## Sr2PdZn4Ge3 [P-4m2], (113) facet
ML-r2SCAN results
surface energy: 0.89 J/m²

## Ba2Ti2Sr [Fdd2]
ML-r2SCAN results
bulk modulus: 16.2 GPa